Surrogate-model predictions for possibly hypothetical materials:

* Zr0.51Y0.4Al0.09O1.755 glass: ML-r²SCAN with HSE06's shift (remark: a learned potential made the glass; this method failed a lab check) predicted band gap energy by the Tauc method 5.27 eV
* monoclinic SrV2O6 (C2/m): ML-r²SCAN+U (remark: without LO-TO splitting) highest optical phonon frequency at Γ 971 cm^-1